- Fe6 Sb1 Sc12 [Im-3], neutral iron vacancy (VFe), Fe-rich: ML-DFT-r2SCAN formation energy 0.86 eV
- Si1 Sn1 Te3 [P-31m], neutral tin vacancy (VSn), Sn-rich: ML-DFT-r2SCAN formation energy 1.62 eV
- Ce3 In2 Pa1 Te2 [P-1], neutral indium vacancy (VIn), In-rich: ML-r²SCAN+rVV10 formation energy 2.00 eV
- Ag1 Li1 Te4 Y2 [P2$_{1}$], neutral tellurium vacancy (VTe), Te-rich: ML-r²SCAN+rVV10 formation energy 2.87 eV